Estimates from a network trained on simulations for known or invented materials (not first-principles results).

ML-HSE06+SOC run on HgCdSe (31.25% Hg)/Zn0.1875Cd0.8125Se0.125Te0.875 heterostructure, pseudomorphic on GaSb(001) (remark: this method failed a lab check) finished: valence band lineup (Hg0.3125Cd0.6875Se measured from Zn0.1875Cd0.8125Se0.125Te0.875) = -0.6 eV
ML-r2SCAN+rVV10 with HSE06 band edges run on monolayer ZrS2 on Y(0001) (remark: this method failed a lab check) finished: n-type SBH = 0.4 eV
ML-r2SCAN+rVV10 run on Li2ScCu2SiO7 in #156 finished: formation energy = -2.2 eV/atom
ML-r2SCAN+rVV10 with HSE06 band edges run on cubic OsSi(100)/tetragonal SnO2(100) interface finished: valence band lineup (OsSi measured from SnO2) = 3.1 eV
ML-r2SCAN run on scandium iron boride ScFeB4 in #25, (201) surface plane finished: vacuum work function = 4.3 eV
ML-HSE06+SOC run on InGaAs (25% In)/InP heterostructure, pseudomorphic on GaAs(001) (remark: this method failed a lab check) finished: valence band lineup (In0.25Ga0.75As measured from InP) = 0.4 eV
ML-r2SCAN with hybrid band edges run on Hf0.6Y0.4O1.8 in contact with SiGe (remark: a learned potential made the glass; this method failed a lab check) finished: conduction band offset (CBO, Hf0.6Y0.4O1.8 minus SiGe) = 2.1 eV
ML-HSE06+SOC run on InGaSb (43.75% In)/Al0.5Ga0.5As0.5Sb0.5 heterostructure, pseudomorphic on GaSb(110) (remark: this method failed a lab check) finished: valence band lineup (In0.4375Ga0.5625Sb measured from Al0.5Ga0.5As0.5Sb0.5) = 0.6 eV
ML-r2SCAN+rVV10 with HSE06 band edges run on SnS2 monolayer supported on NiTe2 (remark: this method failed a lab check) finished: n-type SBH = 0.3 eV
ML-r2SCAN with hybrid band edges run on Zr2Dy2O7 in contact with InP (remark: a learned potential made the glass; this method failed a lab check; 4f levels left out) finished: conduction band offset (CBO, Zr2Dy2O7 minus InP) = 2.4 eV
ML-HSE06 run on LaNb2(N2O7)3 in P21/c finished: estimated E_gap = 2.3 eV
ML-HSE06 run on cadmium mercury zinc sulfide CdHg4Zn3S8 in #81 finished: estimated E_gap = 1.5 eV
ML-r2SCAN+U run on AgCoPbO4 in P4122 finished: effective mass of holes = 5 m_0
ML-r2SCAN+rVV10 run on chalcopyrite MnSnAs2 finished: estimated E_gap = 0.7 eV
ML-r2SCAN+rVV10 run on amorphous Sn63Ti20Al10Be7 oxide (remark: a learned potential made the glass) finished: mass density (ρ) = 5.7 g/cm^3
an ML model of a dielectric-dependent hybrid+SOC run on PbZr0.25Hf0.75O3/Ca0.5Pb0.5SnO3 heterostructure, pseudomorphic on KTa0.25Nb0.75O3(001) (remark: this method failed a lab check) finished: conduction band lineup (Ca0.5Pb0.5SnO3 measured from PbZr0.25Hf0.75O3) = 0.4 eV
ML-r2SCAN run on Ca2YZn5 in Cmcm finished: ω_p = 3.4 eV
ML-r2SCAN run on Nb2SnO in P4/nbm finished: estimated E_gap = 0.0 eV
ML-HSE06 run on bismuth selenide Bi2Se3 in #166, H interstitial (H_i) (remark: further charges may be stable) finished: trap level E_t − E_v (+1/0) = 0.8 eV
ML-r2SCAN run on calcium zirconium niobium nitride Ca3ZrNb2N4 in #176, (10-12) surface plane finished: surface formation energy = 1.2 J m⁻²
ML-r2SCAN run on scandium aluminum oxide ScAl3O6 in #11, (100) surface plane finished: ionization potential (IP) = 6.8 eV
ML-r2SCAN+rVV10 with HSE06 band edges run on cubic Xe(100)/cubic GaAs(100) interface finished: valence band lineup (Xe measured from GaAs) = -3.5 eV
ML-G0W0 with spin-orbit coupling run on Mg2Ti2Te3O3 in I23 finished: estimated E_gap = 0.8 eV
ML-r2SCAN+rVV10 run on a-P0.72Al0.16Ta0.12O2.34 (remark: a learned potential made the glass) finished: mass density (ρ) = 3.1 g/cm^3